Estimated by a model fitted to DFT

Formula  Functional  Remark  Work of separation [J/m²]
Ia-3 Ho2O3(110) on R-3c PrAlO3(11-20)  ML-estimated r2SCAN+rVV10  -  2.1
film of R-3m bismuth selenide (0001) on I41/amd Mg2NF (101)  ML-estimated r2SCAN+rVV10  -  0.4
rhodium (111)/molybdenum diboride (10−14)  ML-estimated r2SCAN+rVV10  this method has passed no lab check, and failed one on pairs that react  4.3
film of Fm-3m hafnium carbide (100) on P63/mmc osmium (0001)  ML-estimated r2SCAN+rVV10  -  3.6